Estimated by a model fitted to DFT

ML-predicted r2SCAN+rVV10 predicts that Ag(111) (Fm-3m) on a RbBr(100) (Fm-3m) substrate (remark: this method failed a lab check: work of separation) has a work of interfacial separation of 0.35 J/m^2.

ML-predicted r2SCAN+rVV10 predicts that Sb(0001) (R-3m) on a V8N(110) (P42/mnm) substrate has a work of interfacial separation of 2.93 J/m^2.

ML-predicted r2SCAN+rVV10 gives MoTe2(0001) (P63/mmc) on a KLaO2(0001) (R-3m) substrate a work of interfacial separation of 0.27 J/m^2.

ML-predicted r2SCAN+rVV10 gives Ta(100) (Im-3m) on a TaRu(101) (P4/mmm) substrate a work of interfacial separation of 4.43 J/m^2.